* Nb5GaC2 [Immm], (001) surface: ML-r2SCAN+rVV10 work function 4.37 eV
* Fe3Mn3N9SrZr2 [P2/m]: ML-DFT-HSE06 estimated band gap 0.00 eV
* face-centered cubic rhenium, Zr in dilute solid solution: ML-DFT-r2SCAN heat of solution from its element -0.08 eV
* Be(0001) on SiC(11−20) (4H structure): ML-r2SCAN+rVV10 (remark: this method failed a lab check) work of separation 2.60 J/m²
* MgRh on a 4H-SiC(0001) substrate: ML-r2SCAN with HSE06 band edges (remark: this method failed a lab check) electron barrier 1.43 eV
* (W,Lu)Ox-inserted amorphous SiO2/HfO2 (inserted cations: 75% W, 25% Lu): ML-DFT-r2SCAN (remark: a learned potential made the glass; this method failed a lab check; the HfO2 is largely crystalline) threshold shift -0.123 V
* HfCo2Ni2InSn2 [P-4m2], (112) surface: ML-DFT-r2SCAN work function 4.37 eV
* GeMn6SiTi4 [P-3m1]: ML-DFT-r2SCAN plasma frequency 2.11 eV